Estimated by a model fitted to DFT

Crystal  Method  Interfacial work of separation [J/m^2]
trigonal GeO2(10-10)/tetragonal MnF2(100) junction  ML-estimated r²SCAN+rVV10  1.4